# Values estimated by a neural network for known or invented materials

Within ML-r2SCAN, a (102)-oriented LiB2N2H11 surface (P21/c, no. 14) is found to have an ionization potential of 6.61 eV.

Within ML-r2SCAN, dilute-limit Al incorporation in Zr (P63/mmc, no. 194) is found to have a heat of solution from its element of -0.83 eV.

amorphous Si0.75Al0.14La0.11O0.957N0.612 was studied in ML-r2SCAN (remark: a learned potential made the glass), where its formation energy equals -2.24 eV/atom.

Bi8Se (P-62m, no. 189) was studied in ML-r2SCAN, where its plasma frequency equals 2.66 eV.

ZnGa2AgW2Au (Pmma, no. 51) was studied in ML-r2SCAN, where its shear modulus equals 60 GPa.

amorphous Ge5Si41Se54 was studied in ML-r2SCAN+D3 (remark: a learned potential made the glass), where its formation energy equals -0.28 eV/atom.

Within an ML model of the study of a defect (r2SCAN, against HSE06's band edges, with one trapped carrier's self-interaction removed), a Cu-for-Al substitution in Al2O3 (R-3c, no. 167) (remark: further charges may be stable) is found to have a defect's formation energy in mid-gap, under the growth that favours it of 0.47 eV.

Within ML-r2SCAN, Pb4Al4O11 (Pm, no. 6) (for T = 300 K) is found to have an isotopically pure lattice thermal conductivity of 1.92 W/(m K).